# Properties predicted by machine learning for real and hypothetical materials

formula & symmetry & system & theory & γ$_{surf}$ [J m⁻²] \\
\hline
La$_{2}$PdAs$_{2}$(10-10) slab & P6$_{3}$/mmc, hexagonal & - & ML-r²SCAN+rVV10 & 1.25 \\
La$_{5}$Tl$_{3}$(101) slab & I4/mcm, tetragonal & - & ML-r2SCAN meta-GGA & 0.81 \\
Ba$_{2}$PtBi$_{6}$(010) slab & Cm, monoclinic & - & ML-r²SCAN+rVV10 & 0.55 \\
CeTl$_{2}$Bi$_{5}$Te$_{6}$Se$_{4}$(121) slab & Pm, monoclinic & - & ML-r²SCAN+rVV10 & 0.40 \\
Ba$_{3}$AsF$_{3}$(001) slab & P2$_{1}$/m, monoclinic & - & ML-r2SCAN meta-GGA & 0.37 \\
ScHf$_{3}$Pt$_{8}$(01-15) slab & R3m, rhombohedral & - & ML-r2SCAN meta-GGA & 1.83 \\
LiCaBi(100) slab & Pnma, orthorhombic & - & ML-r2SCAN meta-GGA & 0.69 \\
Si$_{2}$GeAs$_{3}$P(201) slab & P-4, tetragonal & - & ML-r²SCAN+rVV10 & 0.97 \\
BaSn$_{2}$S$_{5}$(010) slab & Pccn, orthorhombic & - & ML-r²SCAN+rVV10 & 0.52 \\
Cd$_{2}$GaCu$_{5}$Ge$_{7}$S$_{20}$(10-1) slab & P2$_{1}$, monoclinic & - & ML-r2SCAN meta-GGA & 0.41 \\
CaVSbO$_{6}$(0001) slab & P-31c, trigonal & - & ML-r2SCAN meta-GGA & 0.77 \\
Nb$_{3}$C$_{2}$(001) slab & C2/m, monoclinic & - & ML-r2SCAN meta-GGA & 2.60 \\
Cu$_{2}$FeGe$_{2}$(11-20) slab & P-3m1, trigonal & - & ML-r2SCAN meta-GGA & 0.98 \\
Ca$_{10}$FeSi$_{2}$Pd$_{9}$Pt$_{2}$(01-11) slab & P-3m1, trigonal & - & ML-r2SCAN meta-GGA & 0.91 \\
Sr$_{7}$Pr$_{3}$SbSe$_{17}$(100) slab & P2/m, monoclinic & - & ML-r²SCAN+rVV10 & 0.56 \\
Mn$_{6}$Te$_{2}$S(011) slab & P2$_{1}$/c, monoclinic & - & ML-r2SCAN meta-GGA & 0.49 \\
TiSi$_{31}$(111) slab & I-43m, cubic & - & ML-r2SCAN meta-GGA & 1.52 \\
BaCa$_{14}$La(211) slab & P4/mmm, tetragonal & - & ML-r2SCAN meta-GGA & 0.50 \\
Ag$_{2}$Zn$_{3}$O$_{4}$(10-11) slab & P-3m1, trigonal & - & ML-r2SCAN meta-GGA & 0.83 \\
HgAuTcI(001) slab & Pmma, orthorhombic & - & ML-r²SCAN+rVV10 & 0.20 \\
BaSc$_{4}$Sn$_{2}$(221) slab & P4$_{2}$/mnm, tetragonal & - & ML-r2SCAN meta-GGA & 0.92 \\
Fe4Ni5Pt4 & I4/m & (310) surface & ML-r2SCAN meta-GGA & 2.09 \\
BiCo$_{2}$GaS$_{6}$(001) slab & P2$_{1}$/m, monoclinic & - & ML-r2SCAN meta-GGA & 0.34 \\
Mg$_{12}$TiGe$_{5}$O$_{24}$(1-10) slab & P1, triclinic & - & ML-r2SCAN meta-GGA & 1.38 \\